Learned estimates of DFT results for possibly hypothetical materials (not first-principles results):

Formula; Symmetry; Method; G [GPa]
Gd2AsI2; P-3m1, #164; ML-r²SCAN+rVV10; 16.8
Li3Ta2Cu2AgSe8; P63, #173; ML-r2SCAN; 8.9
LuRuO3; Cmcm, #63; ML-r2SCAN; 97
Zn8Cu48SiSn7; P-4m2, #115; ML-r2SCAN; 46.2
Sc3Mn4AlSi2O24; Pmc21, #26; ML-HSE06; 30.8
GeMoO2; Cmce, #64; ML-r2SCAN; 42.1
Zr7TaNiTe14Se2; P-43m, #215; ML-r2SCAN; 21.0
Zr10Sn3W4O34; P2, #3; ML-r²SCAN+rVV10; 54
Pd7H5; Immm, #71; ML-r2SCAN; 39.6
MgTi2VN4; P2/c, #13; ML-r2SCAN; 187
Pt3Y2Bi3; P63/mcm, #193; ML-r²SCAN+rVV10; 22.5
PtAg2Au5; Pbam, #55; ML-r2SCAN; 34.0
Ba2Pt3SnO12; Cm, #8; ML-r2SCAN; 49
PrTc4Bi2; Cmmm, #65; ML-PBEsol; 42.6
MgCrF5; P212121, #19; ML-r²SCAN+U; 42.2
Hf4Cr2InN4; P42/mcm; ML-r2SCAN; 118